Al1 Cu6 Si36 W7 Zn28 (P4/mmm) by ML-r2SCAN meta-GGA -> plasma energy ħω_p 2.6 eV
C10H8F3NO (P-1), (01-1) facet by ML-r²SCAN+rVV10 -> ionization energy 5.7 eV